formula & method & remark & result \\
\hline
β-Al0.25In0.25Ga1.5O3/β-AlIn0.25Ga0.75O3 on β-In0.25Ga1.75O3(−201) & an ML model of a dielectric-dependent hybrid + SOC & this method failed a lab check & conduction-band edge of β-AlIn0.25Ga0.75O3 above that of β-Al0.25In0.25Ga1.5O3 0.5 eV \\
monoclinic LaNbO4(010) on a cubic Ge(111) substrate & ML-r²SCAN+rVV10 with HSE06 band edges & - & valence-band edge of LaNbO4 above that of Ge -4.2 eV \\